nickel in gold at 800 K
functional: ML-DFT (r2SCAN)
intergranular segregation free energy: -0.17 eV

NaMn2InSe4 (sodium manganese indium selenide) (space group I-42m), evaluated at temperature T = 300 K
functional: ML-r2SCAN+rVV10
κ_lat without phonon-isotope scattering: 2.95 W m⁻¹ K⁻¹

ZnS4N3 (space group P63/mmc), (20-23) facet
functional: an ML model of the study of adsorption in HSE06+D4 (starting from r2SCAN's structures)
CO adsorption energy (HSE06+D4): -0.47 eV

intermetallic SrCaAgIn (space group F-43m), (110) facet
functional: ML-RPBE
energy of chlorine adsorption with the revised Perdew–Burke–Ernzerhof (RPBE) functional: -2.42 eV

β-Al1.25In0.5Ga0.25O3/β-Ga2O3 interface, strained to β-Al0.5Ga1.5O3 (010)
functional: an ML model of a dielectric-dependent hybrid with spin–orbit coupling
remark: this method failed a lab check
barrier height for electrons going from β-Al1.25In0.5Ga0.25O3 to β-Ga2O3: -0.36 eV

KSrTiRuO6 (space group Pmmm)
functional: ML-DFT (r2SCAN)
predicted Eg: 0.52 eV

Na2In2GeS6 (space group Cc), (010) facet
functional: ML-DFT (r2SCAN)
ionization potential (IP): 5.89 eV

SrSc2O4 (strontium scandium oxide) (space group P21)
functional: ML-hybrid DFT (HSE06)
high-frequency dielectric constant ε∞: 3.77